# Predictions of a model fitted to DFT for known or invented materials (not first-principles results)

When amorphous Fe0.38Co0.37B0.25 is calculated with ML-r2SCAN (remark: a learned potential made the glass; the modulus is about 15% above a fully relaxed glass's), the modulus of elasticity is 192 GPa.
We ran ML-HSE06 on a N_S center in SnGeS3 (P2_1/c, No. 14) (remark: further charges may be stable) and found that its (0/-) level relative to the valence band maximum is 0.2 eV.